# A fitted model's guesses for materials that may not exist (not simulated directly)

ordered NbV2Si0.5Ge0.5 (P-4m2) | ML-r²SCAN | single-crystal elastic constant C44: 76.0 GPa
Sc9Ga3SO2 (P-62m) | ML-r²SCAN | interband contribution to ε2 at 1.25 eV: 24.8